Compound; Theory; Remark; Work of separation [J m-2]
Ni(001) on V2C(111) (ζ-Fe2N structure); ML-r²SCAN+rVV10; this method failed a lab check; 4.3